Machine-learning estimates for real and hypothetical materials

Ba(110) on top of YF3(111) by ML-r²SCAN+rVV10 with HSE06 band edges => Schottky barrier height for electrons 2.2 eV
CaCl2·H2O (Pnma) by ML-r²SCAN+rVV10 => electron effective mass m* 0.6 mₑ
Ca2ErNiCl9 (C2/m) by ML-r²SCAN+rVV10 => effective mass (holes) 6 mₑ
amorphous Nb64Ta19Ti14Zr3 oxide by ML-r²SCAN+rVV10 (remark: a learned potential made the glass) => density (d) 4.8 g cm⁻³
Cu12Al3Ge (P4/mmm), (114) surface by ML-r2SCAN => workfunction 4.8 eV
CaZnV2O6 (P-1) by ML-r²SCAN+U => B_0 120 GPa
Mn2CrMo6O25 (P-1) by ML-r²SCAN+U+rVV10 => estimated VBM–CBM gap 1.5 eV
F impurity in Rh at T = 400 K by ML-r2SCAN => grain-boundary segregation free energy ΔG_seg -1.4 eV
C14H15NO2S2 (P2_1) by ML-HSE06 => estimated VBM–CBM gap 4.0 eV
PbTb2S4 (P2/m), (001) surface by an ML model of the study of adsorption in HSE06 (starting from r²SCAN's structures) => adsorption energy E_ads of F at the HSE06 level 0.7 eV
amorphous Si0.19Te0.63S0.18 by ML-r²SCAN+rVV10 (remark: a learned potential made the glass) => density (d) 4.4 g cm⁻³
TaGe2/Ga2AsP(001) by ML-r2SCAN => energy per unit interface area 1.2 J/m^2
AgPd2AsS4 (Pnma) by ML-r²SCAN+rVV10 => effective mass (holes) 1.1 mₑ
amorphous Hf0.65Lu0.19Sc0.16O1.825 by ML-r²SCAN+rVV10 (remark: a learned potential made the glass) => density (d) 8.7 g cm⁻³
ZnSiSb2 (I-42d), (101) surface by ML-r2SCAN => ionization potential (IP) 4.6 eV
PdSiTe2 (I-42d) by ML-HSE06+D3 => formation enthalpy -0.1 eV/atom
wurtzite CuH, (21-30) surface, from the bulk band edges by ML-HSE06 => ionization potential (IP) 5.0 eV
monolayer MoSSe (Se side down) on Mo(110) by ML-r²SCAN+rVV10 with HSE06 band edges (remark: this method failed a lab check) => Schottky barrier height for electrons 0.9 eV
BaSnO3/BiYO3 heterostructure on a (001) PbHfO3 substrate by an ML model of a dielectric-dependent hybrid+SOC (remark: this method failed a lab check) => valence-band edge of BaSnO3 above that of BiYO3 -1.5 eV
amorphous Zr0.31Si0.39S0.3 by ML-r²SCAN+rVV10 (remark: a learned potential made the glass) => density (d) 4.5 g cm⁻³
In5C3 (P-3m1), (01-11) surface by an ML model of the study of adsorption in HSE06 (starting from r²SCAN's structures) => adsorption energy E_ads of S at the HSE06 level -0.7 eV
AgAuS3 (P2_1/c) by ML-r2SCAN (remark: without LO-TO splitting) => highest optical phonon frequency at Γ 475 cm-1
amorphous Ga0.27Ge0.44Te0.29 by ML-r²SCAN with HSE06's shift (remark: a learned potential made the glass; this method failed a lab check) => estimated Tauc bandgap E_g 0.7 eV
InAlAs (In content 6.25%)/InAlP (In content 75%) heterostructure on a (001) GaAs substrate by ML-HSE06+SOC (remark: this method failed a lab check) => valence-band edge of In0.0625Al0.9375As above that of In0.75Al0.25P 0.1 eV